Properties predicted by machine learning for possibly hypothetical materials.

Compound  Theory  Remark  Work of separation [J/m²]
P4₂/mnm ruthenium dioxide (110) on P6₃/mmc AuSn (101̄0)  ML-r2SCAN+rVV10  this method failed a lab check  1.50
I4/mcm CsN3(112) on P4/nmm PrOBr(001)  ML-r2SCAN+rVV10  this method failed a lab check  0.26